Estimated by a model fitted to DFT

With ML-estimated r2SCAN+rVV10, we obtain for Cr(110) on Mo2N(001) (anti-anatase structure) (remark: this method has passed no lab check, and failed one on pairs that react) an interface separation energy of 3.97 J/m2. With ML-estimated r2SCAN+rVV10, we obtain for I4/mcm Co2B(110) on Fd-3m HfW2(111) a work of separation per unit area of 5.23 J/m2.